compound; theory; remark; work of separation [J/m²]
Pt(001) on TaC(001) (rock salt structure); ML-r2SCAN+rVV10; this method failed a lab check; 3.71
Cu3Au(111)/rock salt-type hafnium nitride (001) interface; ML-r2SCAN+rVV10; this method failed a lab check; 2.72
gold(111)/ruthenium diboride-type ruthenium diboride (110) interface; ML-r2SCAN+rVV10; this method failed a lab check; 2.66
indium(101)/anti-rutile-type dititanium nitride (101) interface; ML-r2SCAN+rVV10; this method failed a lab check; 2.33
cadmium(0001)/TiAl-terminated antiperovskite-type Ti3AlN(001) interface; ML-r2SCAN+rVV10; this method failed a lab check; 1.83
iron(110)/Hf-terminated aluminium diboride-type hafnium diboride (0001) interface; ML-r2SCAN+rVV10; this method failed a lab check; 4.84
Ru(0001) on LaAlO3(10−10) (rhombohedral perovskite structure); ML-r2SCAN+rVV10; this method failed a lab check; 1.23
tantalum(110)/tantalum nitride (10−11) (ε-TaN type) interface; ML-r2SCAN+rVV10; this method failed a lab check; 4.25
Zn(0001) on HfSi2(111) (C49 structure); ML-r2SCAN+rVV10; this method failed a lab check; 1.43
CuAu(101)/Al-terminated γ-LiAlO2-type lithium aluminate (101) interface; ML-r2SCAN+rVV10; this method failed a lab check; 1.16
platinum(001)/N-terminated ε-Fe2N-type ditantalum nitride (0001) interface; ML-r2SCAN+rVV10; this method failed a lab check; 2.57
Fe(110) on SrO(110) (rock salt structure); ML-r2SCAN+rVV10; this method failed a lab check; 1.71